an ML model of a dielectric-dependent hybrid + SOC gives the junction between LaAl0.75Lu0.25O3 and strontium stannate, coherently strained to (001)-oriented LaScO3 (remark: this method failed a lab check) a conduction band offset ΔEc (positive if lower in LaAl0.75Lu0.25O3) of -2.50 eV. ML-HSE predicts that the (010) surface of BaBiO2Cl (space group Cmcm) (from the bulk band edges) has an ionization potential (IP) of 6.52 eV. ML-r2SCAN with HSE06's shift predicts that amorphous lanthanum silicon titanium oxide (Si/(La+Si+Ti) = 0.36, Ti/(La+Si+Ti) = 0.19) (remark: a learned potential made the glass; this method failed a lab check) has a predicted Eg (Tauc) of 4.68 eV. ML-r²SCAN gives Gd4Al4O11F2 (space group C2/c) a hole effective mass of 6.6 mₑ. ML-r2SCAN+rVV10 and HSE06 predicts that ZnMnAl4Se8 (space group P-4) has a clamped-ion dielectric permittivity ε(∞) of 5.48. ML-r2SCAN with HSE06 band edges gives Nd on Sr's site in SrClF (space group P4/nmm) (in the growth that favours it most) (remark: further charges may be stable) a formation energy (EF = Eg/2) of -1.73 eV. ML-HSE gives Sr2CrO5(100) surface (space group C2/m) (from the bulk band edges) an ionization potential (IP) of 6.64 eV. ML-r2SCAN with HSE06 band edges predicts that a copper disulfide contact to O-terminated diamond(111) (remark: this method failed a lab check) has an n-type barrier height of 3.12 eV. ML-r2SCAN+rVV10 predicts that the (10-14) surface of Sc2TeSe2 (space group R-3m) has an ionization potential (IP) of 5.36 eV. ML-r2SCAN+rVV10 predicts that a film of beryllium(0001) on hafnium nitride (001) (remark: this method failed a lab check) has a work of separation W_sep of 2.77 J/m2. ML-r2SCAN+rVV10 predicts that Ti3W2Sn3C(10-10) surface (space group P63/mcm) has a γ_surf of 1.57 J/m2. ML-r²SCAN predicts that amorphous Zr-B-Hf-Cu alloy (16 at.% B, 12 at.% Hf and 9 at.% Cu, balance Zr) (remark: a learned potential made the glass) has an energy of formation of -0.07 eV/atom.